# Surrogate-model predictions

compound, space group, case, theory, result
Sb(0001) on top of AlF3(01−12) (rhombohedral trifluoride structure), -, -, ML-r2SCAN+rVV10 with HSE06 band edges, n-type Schottky barrier height 1.79 eV
hexagonal gallium nitride, "P63mc, no. 186", "(11-20) facet, from the bulk band edges", ML-DFT-HSE06, ionisation energy 6.49 eV